Learned estimates of DFT results for known or invented materials (not calculations).

ML-DFT-r2SCAN gives trigonal HgTe5 (No. 154) a G-modulus of 11.3 GPa.